Surrogate-model predictions

| Compound | Symmetry | Case | Functional | Result |
|---|---|---|---|---|
| monoclinic hafnium dioxide | P2$_1$/c | C atom occupying an O lattice site adjacent to a Na atom occupying a Hf lattice site | ML-estimated HSE06 | binding energy of the complex for $\mathrm{C_{O}}^{0}$ + $\mathrm{Na_{Hf}}^{-3}$ -> ($\mathrm{C_{O}}$-$\mathrm{Na_{Hf}}$)$^{-3}$ (energy released on pairing) 0.59 eV |
| 3C-carborundum | F$\bar{4}$3m | Be atom occupying a C lattice site adjacent to a N atom occupying a C lattice site | ML-predicted HSE06 | binding energy of the complex for $\mathrm{Be_{C}}^{-1}$ + $\mathrm{N_{C}}^{+1}$ -> ($\mathrm{Be_{C}}$-$\mathrm{N_{C}}$)$^{0}$ (energy released on pairing) 0.78 eV |